Compound & Space group & System & Theory & Remark & Result \\
\hline
ScNiSi/InAlAs$_{2}$(001) & - & - & ML-r²SCAN with HSE06 band edges & this method failed a lab check & electron barrier 0.4 eV \\
a-Al$_{2}$O$_{3}$–Bi$_{2}$O$_{3}$–SiO$_{2}$ (57.1 mol% Al$_{2}$O$_{3}$, 21.4 mol% Bi$_{2}$O$_{3}$, 21.4 mol% SiO$_{2}$) & - & - & ML-r²SCAN+rVV10 & a learned potential made the glass & density 4.8 g/cm³ \\
Rb$_{3}$Au$_{2}$Hg$_{9}$ & Immm & - & ML-r2SCAN & - & bulk modulus 22 GPa \\
Bi$_{2}$S$_{6}$O$_{21}$ & P$\bar{1}$ & N$_{O}$ defect, at the allowed chemical potentials that minimize its formation energy & ML-r²SCAN with HSE06 band edges & further charges may be stable & formation energy with Fermi level in mid gap 2.1 eV \\
CaTaN$_{2}$ & P$\bar{6}$m2 & (10$\bar{1}$3) surface & ML-RPBE & - & adsorption energy of H by RPBE -1.0 eV \\
a-HfO$_{2}$–ZrO$_{2}$–Nb$_{2}$O$_{5}$ (81.2 mol% HfO$_{2}$, 14.6 mol% ZrO$_{2}$, 4.2 mol% Nb$_{2}$O$_{5}$) & - & - & ML-r2SCAN & a learned potential made the glass & static dielectric constant 20 \\
TlNb$_{4}$Te$_{2}$S$_{6}$ & P6$_{3}$/mmc & - & ML-PBEsol & - & predicted band gap 0.0 eV \\
Cu$_{2}$Al$_{3}$P$_{6}$TeO$_{24}$ & P1 & - & ML-HSE06 & - & predicted band gap 1.1 eV \\
MnIr3 & Pmm2 & (100) surface & ML-r2SCAN & - & work function 5.1 eV \\
interface of GaN with MgZnO (12.5% Mg), pseudomorphic on GaN(0001) & - & - & ML-HSE06 + spin-orbit coupling & this method failed a lab check & hole barrier from the first layer into the second 0.0 eV \\
CsAg2PS4 & I222 & - & ML-r²SCAN+rVV10 & - & bulk modulus 28 GPa \\
Ca$_{2}$RhSi & Pmc2$_{1}$ & (010) surface & an ML model of the study of adsorption in HSE06+D4 (starting from r²SCAN+rVV10's structures) & - & adsorption energy of O by HSE06+D4 -1.8 eV \\
Rb$_{2}$LiIrCl$_{6}$ & P$\bar{3}$m1 & - & ML-r²SCAN+rVV10 & - & mean electron mass 1.4 m_e \\
MgIr & Pm$\bar{3}$m & (111) surface & ML-r2SCAN & - & work function 4.2 eV \\
WMo3S8 & P-6m2 & S vacancy & ML-HSE06 & further charges may be stable & transition level above valence band (0/-1) 0.9 eV \\
a-Si$_{0.8}$Sc$_{0.2}$O$_{1.2}$N$_{0.47}$ & - & - & ML-r2SCAN & a learned potential made the glass & predicted gap with tail states 3.3 eV \\
In0.5Ga0.5P/ZnSe on InP(001) & - & - & ML-HSE06 + spin-orbit coupling & this method failed a lab check & electron barrier from the first layer into the second 0.1 eV \\
WO$_{3}$(001)/InP(110) heterojunction & - & - & ML-r²SCAN+rVV10 with HSE06 band edges & - & valence offset (film less substrate) -2.0 eV \\
C$_{17}$H$_{12}$ClNO & C2/m & - & ML-r²SCAN+rVV10 & - & hole mass 7 m_e \\
Au(001)/LaInO$_{3}$(100) (orthorhombic perovskite structure) interface & - & - & ML-r²SCAN+rVV10 & this method failed a lab check & work of separation 1.1 J/m² \\
a-WO$_{3}$–MgO (91 mol% WO$_{3}$, 9 mol% MgO) & - & - & ML-r2SCAN & a learned potential made the glass & static dielectric constant 11 \\
NbB$_{2}$(0001)/Li$_{3}$P(0001) stack & - & - & ML-r²SCAN+rVV10 with HSE06 band edges & this method failed a lab check & electron barrier 0.0 eV \\
a-Ge$_{8}$Si$_{17}$Te$_{54}$Se$_{21}$ (at.%) & - & - & ML-r²SCAN+D3 & a learned potential made the glass & predicted gap without tail states 1.2 eV \\
Tl(0001)/In$_{2}$O$_{3}$(110) (bixbyite structure) interface & - & - & ML-r²SCAN+rVV10 with HSE06 band edges & - & electron barrier -0.1 eV \\
a-SiO$_{2}$–Al$_{2}$O$_{3}$–SrO (77.1 mol% SiO$_{2}$, 11.7 mol% Al$_{2}$O$_{3}$, 11.2 mol% SrO) & - & - & ML-r2SCAN & a learned potential made the glass & static dielectric constant 5.4 \\
U$_{8}$VMo$_{2}$Tc & Pmmm & (112) surface & ML-LDA & - & surface energy 2.6 J/m2 \\
a-Al$_{2}$O$_{3}$–HfO$_{2}$–La$_{2}$O$_{3}$–Lu$_{2}$O$_{3}$ (25.6 mol% Al$_{2}$O$_{3}$, 49.6 mol% HfO$_{2}$, 15 mol% La$_{2}$O$_{3}$, 9.8 mol% Lu$_{2}$O$_{3}$) & - & - & ML-r²SCAN with HSE06's shift & a learned potential made the glass; this method failed a lab check & predicted Tauc gap 5.7 eV \\
Sc$_{10}$Ga$_{3}$Te$_{3}$ & P3m1 & - & ML-r2SCAN & - & energy of formation -0.8 eV/atom \\
BaTiNb$_{2}$O$_{8}$ & P2$_{1}$ & (101) surface & an ML model of the study of adsorption in HSE06+D4 (starting from r²SCAN's structures) & - & adsorption energy of CO by HSE06+D4 -0.5 eV \\
MgMnVS$_{4}$ & Imm2 & - & ML-r²SCAN+rVV10 & without LO-TO splitting & top optical phonon 386 cm-1 \\
largely disordered ScTc on amorphous HfO2 & - & - & ML-r2SCAN & a learned potential made the glass & unrelaxed work of separation 4.4 J/m² \\
defect chalcopyrite ZnAl$_{2}$Se$_{4}$ & - & Se$_{i}$ defect & ML-r²SCAN+rVV10 with HSE06 band edges & further charges may be stable & transition level above valence band (+1/0) 0.8 eV \\